Estimated by a model fitted to DFT

{"formula": "cubic Ca(100) grown on cubic MgAu(110)", "xc": "ML-estimated r2SCAN+rVV10", "work of separation [J/m²]": 1.62}
{"formula": "orthorhombic Cu3Al(021) grown on hexagonal Tc(10-11)", "xc": "ML-estimated r2SCAN+rVV10", "work of separation [J/m²]": 4.19}
{"formula": "orthorhombic Ti3B4(001) grown on hexagonal Ti(10-10)", "xc": "ML-estimated r2SCAN+rVV10", "work of separation [J/m²]": 3.9}
{"formula": "Ca(111) on a CoSi2(110) substrate", "xc": "ML-estimated r2SCAN+rVV10", "remark": "this method has passed no lab check, and failed one on pairs that react", "work of separation [J/m²]": 2.48}
{"formula": "Sc(0001) on Ga2O3(0001) (corundum structure)", "xc": "ML-estimated r2SCAN+rVV10", "remark": "this method failed a lab check: a work of adhesion's change between two substrates", "work of separation [J/m²]": 3.08}
{"formula": "hexagonal Nb2AlC(0001) grown on tetragonal CoSn2(100)", "xc": "ML-estimated r2SCAN+rVV10", "work of separation [J/m²]": 3.03}
{"formula": "cubic MgAu(111) grown on rhombohedral KHoS2(0001)", "xc": "ML-estimated r2SCAN+rVV10", "remark": "this method failed a lab check: work of separation", "work of separation [J/m²]": 0.39}
{"formula": "cubic BeTe(110) grown on tetragonal CuBSe2(101)", "xc": "ML-estimated r2SCAN+rVV10", "work of separation [J/m²]": 0.68}
{"formula": "Pm-3m ScRh3(110) on R-3m Sr3V2O8(0001)", "xc": "ML-estimated r2SCAN+rVV10", "remark": "this method failed a lab check: work of separation", "work of separation [J/m²]": 1.26}
{"formula": "monoclinic TaAs2(20-1) grown on trigonal La2O2Se(0001)", "xc": "ML-estimated r2SCAN+rVV10", "remark": "this method failed a lab check: work of separation", "work of separation [J/m²]": 0.92}
{"formula": "rhombohedral Pt3Te4(0001) grown on rhombohedral Ni3Se2(10-11)", "xc": "ML-estimated r2SCAN+rVV10", "work of separation [J/m²]": 0.66}
{"formula": "hexagonal Be(0001) grown on trigonal BaMg2As2(10-11)", "xc": "ML-estimated r2SCAN+rVV10", "remark": "this method failed a lab check: work of separation", "work of separation [J/m²]": 0.88}
{"formula": "hexagonal Cd(10-11) grown on cubic Na(111)", "xc": "ML-estimated r2SCAN+rVV10", "work of separation [J/m²]": 1.05}
{"formula": "orthorhombic Ta5B6(010) grown on rhombohedral RbHoO2(10-14)", "xc": "ML-estimated r2SCAN+rVV10", "remark": "this method failed a lab check: work of separation", "work of separation [J/m²]": 1.14}
{"formula": "orthorhombic SiSe2(010) grown on orthorhombic Al4CO4(010)", "xc": "ML-estimated r2SCAN+rVV10", "work of separation [J/m²]": 0.32}
{"formula": "Ca(001) on a W2C(111) substrate", "xc": "ML-estimated r2SCAN+rVV10", "remark": "this method has passed no lab check, and failed one on pairs that react", "work of separation [J/m²]": 2.4}